Machine-learning estimates, not calculations

With estimated HSE06 hybrid DFT, we obtain for the La-Mn pair (La_Al–Mn_Al) in AlN an E_b for neutral defects (energy released on pairing) of 0.36 eV.
Calculations on the Al-Cl pair (Al_Ge–Cl_O) in rutile GeO2 in P4_2/mnm, no. 136 with estimated HSE06 hybrid DFT yield an E_b for Al_Ge^{-} + Cl_O^{+} → (Al_Ge–Cl_O)^{0} (energy released on pairing) of 0.66 eV.